Output of a DFT surrogate for materials that may not exist

Mo<sub>3</sub>Ge on top of SiGe (001) was studied in ML-r2SCAN with HSE06 band edges (remark: this method failed a lab check), where its electron barrier equals 0.68 eV.
Within ML-r2SCAN with HSE06 band edges, NbPd<sub>3</sub> on top of ZnTe (001) (remark: this method failed a lab check) is found to have an electron barrier of 1.35 eV.
ZrBi on top of O-terminated diamond (110) was studied in ML-r2SCAN with HSE06 band edges (remark: this method failed a lab check), where its electron barrier equals 3.25 eV.
Within ML-r2SCAN with HSE06 band edges, ErAu2 on Si(110), with segregated Zn (remark: this method failed a lab check; 4f levels left out) is found to have an electron barrier of 0.54 eV.
W on β-Ga2O3(100) was studied in ML-r2SCAN with HSE06 band edges (remark: this method failed a lab check), where its electron barrier equals 0.34 eV.
CuGa<sub>2</sub> on top of AlN (000-1) was studied in ML-r2SCAN with HSE06 band edges (remark: this method failed a lab check), where its electron barrier equals 2.31 eV.
Within ML-r2SCAN with HSE06 band edges, IrTe<sub>2</sub> on top of Si (001) (remark: this method failed a lab check) is found to have an electron barrier of 0.58 eV.
Within ML-r2SCAN with HSE06 band edges, ErAu2 on c-BN(001) (remark: this method failed a lab check; 4f levels left out) is found to have an electron barrier of 3.19 eV.
GdSi on top of AlGaN<sub>2</sub> (10-10) was studied in ML-r2SCAN with HSE06 band edges (remark: this method failed a lab check; 4f levels left out), where its electron barrier equals 1.68 eV.
Within ML-r2SCAN with HSE06 band edges, Sc<sub>2</sub>Pt on top of ZnSe (110) (remark: this method failed a lab check) is found to have an electron barrier of 0.48 eV.
Within ML-r2SCAN with HSE06 band edges, Hf<sub>2</sub>Au on top of O-terminated diamond (110) (remark: this method failed a lab check) is found to have an electron barrier of 3.08 eV.
Within ML-r2SCAN with HSE06 band edges, LaTe on top of InAlP<sub>2</sub> (001) (remark: this method failed a lab check) is found to have an electron barrier of 1.02 eV.
ZrOs on top of AlGaN<sub>2</sub> (10-10) was studied in ML-r2SCAN with HSE06 band edges (remark: this method failed a lab check), where its electron barrier equals 1.44 eV.
RhPb on diamond(110) was studied in ML-r2SCAN with HSE06 band edges (remark: this method failed a lab check), where its electron barrier equals 4.09 eV.
ScCu<sub>2</sub>Ga on top of 4H-SiC (000-1) was studied in ML-r2SCAN with HSE06 band edges (remark: this method failed a lab check), where its electron barrier equals 1.16 eV.
V<sub>5</sub>Si<sub>3</sub> on top of c-BN (001) was studied in ML-r2SCAN with HSE06 band edges (remark: this method failed a lab check), where its electron barrier equals 3.08 eV.
MoNi<sub>3</sub> on top of InP (001) was studied in ML-r2SCAN with HSE06 band edges (remark: this method failed a lab check), where its electron barrier equals 0.39 eV.
Within ML-r2SCAN with HSE06 band edges, YIr on top of c-BN (001) (remark: this method failed a lab check) is found to have an electron barrier of 3.59 eV.
Within ML-r2SCAN with HSE06 band edges, MgB<sub>2</sub> on top of c-BN (110) (remark: this method failed a lab check) is found to have an electron barrier of 2.59 eV.
Within ML-r2SCAN with HSE06 band edges, YNi on top of Ge (111) (remark: this method failed a lab check) is found to have an electron barrier of 0.43 eV.
Zr<sub>2</sub>Cu on top of InAs (110) was studied in ML-r2SCAN with HSE06 band edges (remark: this method failed a lab check), where its electron barrier equals -0.47 eV.
BeAu on 4H-SiC(000-1) was studied in ML-r2SCAN with HSE06 band edges (remark: this method failed a lab check), where its electron barrier equals 1.91 eV.
PdSi on top of N-terminated diamond (001) was studied in ML-r2SCAN with HSE06 band edges (remark: this method failed a lab check), where its electron barrier equals 3.21 eV.
Within ML-r2SCAN with HSE06 band edges, VP<sub>4</sub> on top of ZnSe (110) (remark: this method failed a lab check) is found to have an electron barrier of 1.18 eV.